Properties predicted by machine learning

ML-r²SCAN run on Co2HgSe4 in No. 227, for T = 300 K finished: frequency below which phonons contribute 50% of κL = 39 cm^-1